{"compound": "K2TlZn2F7", "space_group": "P21/m", "method": "ML-HSE06", "estimated band gap [eV]": 5.67}
{"compound": "Y2Fe8Co9", "space_group": "P6/mmm", "method": "ML-r2SCAN", "energy of formation [eV/atom]": -0.08}
{"compound": "AlB2-type YSi2 (10-10) on top of Te3SeO8 (001)", "method": "ML-r²SCAN+rVV10", "remark": "this method failed a lab check", "work of separation [J/m²]": 0.48}
{"compound": "BaTb2ZnO5", "space_group": "Pnma", "method": "ML-r2SCAN", "mean electron mass [m_e]": 1.01}
{"compound": "Cu2SiSe3 (010) on top of Cu2GeTe3 (010)", "method": "ML-r²SCAN+rVV10", "remark": "this method failed a lab check", "work of separation [J/m²]": 0.47}
{"compound": "Pd2CuAu4", "space_group": "C2/m", "method": "ML-r2SCAN", "estimated band gap [eV]": 0.00}
{"compound": "InAsSb (25% Sb)/In0.1875Ga0.8125As0.1875Sb0.8125 heterostructure, pseudomorphic on CdSe(110)", "method": "ML-HSE06 + SOC", "remark": "this method failed a lab check", "electron barrier from the first layer into the second [eV]": 0.52}
{"compound": "MgAl2C2", "space_group": "P-3m1", "system": "vanadium replacing magnesium", "method": "ML-HSE06", "remark": "further charges may be stable", "transition level above valence band (+1/0) [eV]": 0.55}
{"compound": "BiOI (001)/CuSbS2 (001) interface", "method": "ML-r²SCAN+rVV10 with HSE06 band edges", "valence offset (film less substrate) [eV]": -1.31}
{"compound": "amorphous Co0.39Nb0.11N0.5", "method": "ML-r2SCAN", "remark": "a learned potential made the glass", "density [g/cm³]": 6.20}
{"compound": "(1 0 1)-oriented RbInClF3 surface", "space_group": "I-42m", "system": "from the bulk band edges", "method": "ML-HSE06", "ionization energy [eV]": 8.59}
{"compound": "Y3Ir", "space_group": "Cmcm", "method": "ML-r2SCAN", "shear modulus [GPa]": 21.7}
{"compound": "Au3Zn4", "space_group": "Immm", "method": "ML-r2SCAN", "shear modulus [GPa]": 23.4}
{"compound": "(0001)-oriented Ac14Ti12O45 surface", "space_group": "P312", "method": "ML-r2SCAN", "ionization energy [eV]": 5.09}
{"compound": "SrYAgS3", "space_group": "P21/m", "method": "ML-r²SCAN+rVV10", "remark": "without LO-TO splitting", "top optical phonon [cm-1]": 295}
{"compound": "amorphous Zn38Ge31W22Sn9 oxide", "method": "ML-r2SCAN", "remark": "a learned potential made the glass", "static dielectric constant": 10.7}
{"compound": "MgPtSn2", "space_group": "Cmcm", "method": "ML-r2SCAN", "phonon-limited resistivity at 300 K [μΩ cm]": 23.5}
{"compound": "Ba0.5Pb0.5Hf0.75Sn0.25O3/Ba0.5Ca0.5TiO3 heterostructure, pseudomorphic on BaHf0.25Ti0.75O3(001)", "method": "an ML model of a dielectric-dependent hybrid + SOC", "remark": "this method failed a lab check", "electron barrier from the first layer into the second [eV]": -1.13}
{"compound": "Hf4AsTe5", "space_group": "I-43m", "system": "pair of As_Te and Te_As antisite defects, charge: 0", "method": "ML-r2SCAN", "energy to exchange two nearby atoms [eV]": 0.45}
{"compound": "CsRb2PaS4", "space_group": "P2/c", "system": "K on Cs's site", "method": "ML-r²SCAN+rVV10 with HSE06 band edges", "remark": "further charges may be stable", "transition level above valence band (0/-1) [eV]": 2.69}
{"compound": "Fm-3m LiCl(100) on P63/mmc BaAgP(0001)", "method": "ML-r²SCAN+rVV10 with HSE06 band edges", "valence offset (film less substrate) [eV]": -6.20}
{"compound": "TcMnB2", "space_group": "Amm2", "method": "ML-r2SCAN", "plasma frequency [eV]": 4.02}
{"compound": "amorphous Te0.72Se0.28", "method": "ML-r²SCAN+rVV10", "remark": "a learned potential made the glass", "density [g/cm³]": 5.45}
{"compound": "SrSnO3 (010)/LuN (100) interface", "method": "ML-r²SCAN+rVV10 with HSE06 band edges", "valence offset (film less substrate) [eV]": -2.60}